Estimates, from a fitted model

# ML-estimated band gap E_g [electron-volts]; ML-estimated melting point [kelvins]
Sn₀.₉₈Ge₀.₀₂Te (Fm3̄m), 0.21 1000
NiZnGe₂O₆, 3.90 1600
NaAl₃P₂S₁₀, 3.43 950
cesium yttrium indium fluoride Cs₃Y₀.₇₅In₀.₂₅F₆, 8.34 1200
K₂PAgS₄, 2.79 890
Rb0.2Cs1.8PdSe8, 1.49 740
Fe₄S₃O, 0.94 1400
Hg₂Sb₂O₇ (mercury pyroantimonate), 2.68 1300
Cu₂Sb₄Se₁₁ (C2/c), 0.88 730
In₀.₀₂Pb₀.₉₈S₃Sn, 1.02 1100
CeTePSe₂, 1.22 1300
NdSe₀.₀₉O₀.₉₁Br, 4.36 1600
lanthanum lutetium arsenide La₀.₇Lu₀.₃As, 0.36 2200
S4SmV3, 0.26 1900
Li2La2Sb2S9, 2.01 1100
barium rhenium ruthenium oxide Ba₄Re₀.₃Ru₂.₇O₁₀, 0.34 1700
LaCsGeO₄ (P4/nmm), 5.41 1700
AgGa0.6In0.4Te2, 1.15 1000
Ce0.98Eu0.02O2 (Fm-3m), 3.20 2900
Zn₀.₉₃Ga₀.₁P₀.₀₇S₀.₉, 2.89 1600
SnTe₀.₈S₀.₂, 0.32 970
Er6Tm4Cd5S20, 2.55 1700
TlInSe₁.₈₅S₀.₁₅, 1.57 980
AgGaSe₁.₈S₀.₂, 1.85 1100